Values estimated by a neural network for real and hypothetical materials.

Compound	Symmetry	Case	Theory	Remark	Result
F11Sr3Ta	#14	-	ML-HSE06	-	estimated Eg 7.39 eV
B7NiY3 (010) surface	#63	-	ML-r2SCAN	-	electron work function 3.06 eV
cubic K2O (111) covered by cubic GaP (110), fit 2	-	-	ML-r²SCAN+rVV10	this method failed a lab check	work of separation W_sep 0.33 J m⁻²
monoclinic AlWO4 (20-1)/hexagonal WSe2 (0001) heterojunction	-	-	ML-r²SCAN+rVV10 with HSE06 band edges	-	valence band offset ΔEv (positive if lower in WSe2) -2.01 eV
AuPbY	#189	neutral vacant Y site, yttrium-rich environment	ML-r2SCAN	-	ΔEf 2.53 eV
stack with a mixed oxide of strontium (75%) and neodymium (25%) between amorphous SiO2 and amorphous HfO2	-	-	ML-r2SCAN	a learned potential made the glass; this method failed a lab check; the HfO2 is largely crystalline	Vt shift -1.045 V
Cu2GeMg2	#43	-	ML-r2SCAN	-	electrical resistivity at 300 K 22.2 μΩ·cm
bilayer Nb2CuSe4	-	-	ML-r²SCAN+rVV10	this method failed a lab check	ideal work of separation 0.402 J m⁻²